Estimates for ideal, clean interfaces

When CoB(110)/NbO(100) is calculated with ML-predicted r2SCAN+rVV10, the interface separation energy is 4.59 J/m^2.
We ran ML-predicted r2SCAN+rVV10 on C2/m TiO(201) on Fm-3m Li2S(110) (remark: this method failed a lab check: work of separation) and found that its interface separation energy is 1.02 J/m^2.
When Im-3m Nb(100) on R3c Ag3AsS3(11-20) is calculated with ML-predicted r2SCAN+rVV10 (remark: this method failed a lab check: work of separation), the interface separation energy is 3.59 J/m^2.
When LaNi₂(100)/NiSb₂(010) is calculated with ML-predicted r2SCAN+rVV10, the interface separation energy is 2.77 J/m^2.
We ran ML-predicted r2SCAN+rVV10 on Lu(101̄1)/TaAs(103) and found that its interface separation energy is 3.08 J/m^2.
We ran ML-predicted r2SCAN+rVV10 on KNdS₂(0001)/Fe₂O₃(0001) and found that its interface separation energy is 0.82 J/m^2.
We ran ML-predicted r2SCAN+rVV10 on P42/nmc ZrO2(001) on P42/nmc HgI2(001) and found that its interface separation energy is 0.23 J/m^2.
We ran ML-predicted r2SCAN+rVV10 on P4/mmm CuAu(001) on P42/mnm MgF2(100) (remark: this method failed a lab check: work of separation) and found that its interface separation energy is 0.52 J/m^2.
When Nb₃S₄(101̄0)/CaP(101̄0) is calculated with ML-predicted r2SCAN+rVV10 (remark: this method failed a lab check: work of separation), the interface separation energy is 1.58 J/m^2.
When LiB₃O₅(100)/ScNbO₄(110) is calculated with ML-predicted r2SCAN+rVV10, the interface separation energy is 1.29 J/m^2.
We ran ML-predicted r2SCAN+rVV10 on HoTl(110)/YAlO₃(100) (remark: this method failed a lab check: work of separation) and found that its interface separation energy is 1.87 J/m^2.
We ran ML-predicted r2SCAN+rVV10 on LaBi(100)/RbSmO₂(101̄4) (remark: this method failed a lab check: work of separation) and found that its interface separation energy is 0.62 J/m^2.
When CoSn(101̄0)/CoAl(110) is calculated with ML-predicted r2SCAN+rVV10, the interface separation energy is 3.11 J/m^2.
We ran ML-predicted r2SCAN+rVV10 on Im-3m Ta(110) on P42/mnm FeF2(110) (remark: this method failed a lab check: work of separation) and found that its interface separation energy is 1.95 J/m^2.
When Ga₄GeO₈(001)/RbTbS₂(101̄4) is calculated with ML-predicted r2SCAN+rVV10, the interface separation energy is 0.8 J/m^2.
When V₂O₅(001)/BeSe(111)A is calculated with ML-predicted r2SCAN+rVV10, the interface separation energy is 1.32 J/m^2.